Estimates, from a fitted model

Columns: ML-estimated thermal conductivity [W/(m K)]; ML-estimated thermal expansion coefficient [ppm/°C]; ML-estimated atomic volume [Å³]; ML-estimated Debye θ [K]
Cs2ZrMnO5: 1.64 13.9 17.8 303
Ca₁.₀₀₈Mg₀.₉₈₄Fe₀.₀₀₄₉Ni₀.₀₀₀₁Mn₀.₀₀₃C₂O₆: 5.7 13.3 10.6 582
Zr5.95Cr0.85Te2.07S0.13: 4.91 10.2 21 288
Pb₀.₉₇Ni₀.₀₃F₂: 1.04 26.5 16.9 214
Ce₃NiAlS₇: 1.35 11.3 22 287
P21/c CaP2Sr2: 2.31 15.5 29 283
TaTl3I5Br3: 0.302 30.3 36 94.9
RbErHgS₃ (#63): 0.92 16.8 26 189
NaTlI2: 0.369 34.1 37 115
Cs₃CaTa₁₄N₂₅: 4.11 7.4 14.0 360
Ca₃I₂O₂: 2.51 21.6 24 236
Tm₂Yb₂Lu₂Si₆O₂₁: 4.39 3.6 12.5 480
Fm-3m Ca0.85Mg0.15F2: 4.70 17.6 13.1 492
P4/nmm NdPSe2O: 1.68 14.1 22 231
NbCoGe: 7.4 9.3 14.1 468
CsErCdSe3: 0.83 19.1 31 163
Ca₀.₃Sr₀.₇F₂: 3.68 19.7 15.3 401
Cs₄CdP₁₄: 1.13 23.5 30 187
cadmium germanium nitride (CdGeN₂): 21.0 4.7 13.1 460
AgPb₂F₅: 0.61 25.8 16.1 194
K₂ZrTeO₆: 6.4 8.1 13.1 595
titanium orthosilicate (TiSiO₄): 6.1 4.9 10.8 727
Sr₀.₅Ca₀.₅SO₄: 2.50 14.7 13.0 402
Cs₃FeI₆: 0.56 32.3 47 98.8